Estimates for ideal, clean interfaces

Crystal, Functional, Remark, Work of separation [J/m²]
A15 Nb3Au (100)/C15 ZrW2 (100) interface, ML-estimated r2SCAN+rVV10, -, 5.93
fcc Ni (100)/α-MoGe2 (001) interface, ML-estimated r2SCAN+rVV10, -, 3.85
Cmce CoGe2(111) on Pnnm CuSe2(010), ML-estimated r2SCAN+rVV10, -, 0.98
cubic Fe (100)/fluorite CaF2 (111) interface, ML-estimated r2SCAN+rVV10, this method failed a lab check: work of separation, 0.49